{"compound": "K2PtCl6 (111) deposited on hexagonal CdS (11-20)", "method": "ML-r2SCAN+rVV10", "remark": "this method failed a lab check", "W_sep [J/m²]": 0.3}
{"compound": "NdTe (100) deposited on GeSb2Te4 (0001), lattice match 2", "method": "ML-r2SCAN+rVV10", "remark": "this method failed a lab check", "W_sep [J/m²]": 0.7}
{"compound": "R-3m RbTmS2(0001) on F-43m GaAs(111)A, fit 2", "method": "ML-r2SCAN+rVV10", "remark": "this method failed a lab check", "W_sep [J/m²]": 0.3}
{"compound": "hexagonal La (0001) deposited on BaO2 (001), lattice match 3", "method": "ML-r2SCAN+rVV10", "remark": "this method failed a lab check", "W_sep [J/m²]": 6.1}
{"compound": "P21/c Pd7Se2(10-1) on Cmcm BaPd(010)", "method": "ML-r2SCAN+rVV10", "remark": "this method failed a lab check", "W_sep [J/m²]": 2.0}
{"compound": "RhF3 (01-12) deposited on AlGaAs2 (100) [zincblende (110)]", "method": "ML-r2SCAN+rVV10", "remark": "this method failed a lab check", "W_sep [J/m²]": 2.3}
{"compound": "TiO2 (112) (I41/amd) deposited on BaSnO3 (110)", "method": "ML-r2SCAN+rVV10", "remark": "this method failed a lab check", "W_sep [J/m²]": 2.1}
{"compound": "Fm-3m Au(100) on I-42d CuInS2(110)", "method": "ML-r2SCAN+rVV10", "remark": "this method failed a lab check", "W_sep [J/m²]": 1.1}
{"compound": "KHoS2 (10-14) deposited on RuP2 (010)", "method": "ML-r2SCAN+rVV10", "remark": "this method failed a lab check", "W_sep [J/m²]": 0.6}
{"compound": "YGe (001) deposited on CuBr (100)", "method": "ML-r2SCAN+rVV10", "remark": "this method failed a lab check", "W_sep [J/m²]": 1.4}
{"compound": "TiN (100) deposited on CaMnO3 (100)", "method": "ML-r2SCAN+rVV10", "remark": "this method failed a lab check", "W_sep [J/m²]": 2.9}
{"compound": "SrZn2P2 (0001) deposited on PdCu3 (100)", "method": "ML-r2SCAN+rVV10", "remark": "this method failed a lab check", "W_sep [J/m²]": 2.2}
{"compound": "P31c Ge3N4(10-10) on C2/m Gd3BiO3(100)", "method": "ML-r2SCAN+rVV10", "remark": "this method failed a lab check", "W_sep [J/m²]": 2.1}
{"compound": "I41/a SrMoO4(001) on Pnnm RuSb2(110), fit 2", "method": "ML-r2SCAN+rVV10", "remark": "this method failed a lab check", "W_sep [J/m²]": 0.4}
{"compound": "BiOI (001) deposited on InGaO3 (10-10)", "method": "ML-r2SCAN+rVV10", "remark": "this method failed a lab check", "W_sep [J/m²]": 0.3}
{"compound": "Pt3Te4 (0001) deposited on KZnF3 (110)", "method": "ML-r2SCAN+rVV10", "remark": "this method failed a lab check", "W_sep [J/m²]": 0.3}
{"compound": "Pm-3m PbTiO3(100) on Pm-3m Ti3AlN(111)", "method": "ML-r2SCAN+rVV10", "remark": "this method failed a lab check", "W_sep [J/m²]": 3.3}
{"compound": "Ir (111) deposited on Na3Sb (0001)", "method": "ML-r2SCAN+rVV10", "remark": "this method failed a lab check", "W_sep [J/m²]": 1.3}
{"compound": "Sr2TiO4 (001) deposited on Ti2AlN (0001)", "method": "ML-r2SCAN+rVV10", "remark": "this method failed a lab check", "W_sep [J/m²]": 2.0}
{"compound": "ScPt3 (110) deposited on CuGaS2 (110), lattice match 2", "method": "ML-r2SCAN+rVV10", "remark": "this method failed a lab check", "W_sep [J/m²]": 2.2}
{"compound": "KI (100) deposited on NaBr (110)", "method": "ML-r2SCAN+rVV10", "remark": "this method failed a lab check", "W_sep [J/m²]": 0.3}
{"compound": "hexagonal MoS2 (0001) deposited on SrS (100)", "method": "ML-r2SCAN+rVV10", "remark": "this method failed a lab check", "W_sep [J/m²]": 0.4}
{"compound": "BaMoO3 (100) deposited on ScAl3C3 (0001)", "method": "ML-r2SCAN+rVV10", "remark": "this method failed a lab check", "W_sep [J/m²]": 2.5}
{"compound": "ZrGe2 (021) deposited on Ba2ZrO4 (001)", "method": "ML-r2SCAN+rVV10", "remark": "this method failed a lab check", "W_sep [J/m²]": 0.8}